Machine-learning estimates, not calculations

Crystal; Theory; Remark; Interfacial work of separation [J/m2]
PrCd(110)/V3S(110) interface; estimated r2SCAN+rVV10; -; 2.33
Ba(110) on Ga-terminated Ti2GaC(0001) (211 MAX type); estimated r2SCAN+rVV10; this method has passed no lab check, and failed one on pairs that react; 1.87
Sr(111) on B-ended ReB2(0001) (rhenium diboride structure); estimated r2SCAN+rVV10; this method has passed no lab check, and failed one on pairs that react; 2.35
Ti6O(0001)/Li3As(10-10) interface; estimated r2SCAN+rVV10; this method failed a lab check: work of separation; 1.6
GeAsSe(001)/AgTcO4(001) interface; estimated r2SCAN+rVV10; -; 0.35
Fm-3m LaBi(100) on R-3m MgCN2(01-12); estimated r2SCAN+rVV10; this method failed a lab check: work of separation; 0.54
Imm2 Cu2GeTe3(010) on F-43m AlSb(100); estimated r2SCAN+rVV10; this method failed a lab check: work of separation; 0.8
TaO2(110)/K(110) interface; estimated r2SCAN+rVV10; -; 0.92
Cu2ZnGeSe4(001)/InGa3N4(010) [wurtzite (11-20)] interface; estimated r2SCAN+rVV10; -; 1.14
CuAl2(110)/La2BiO2(103) interface; estimated r2SCAN+rVV10; -; 1.48
CuAl(001)/RbF(100) interface; estimated r2SCAN+rVV10; this method failed a lab check: work of separation; 0.68
SrAs(10-10)/SrBiO3(010) interface; estimated r2SCAN+rVV10; -; 2.18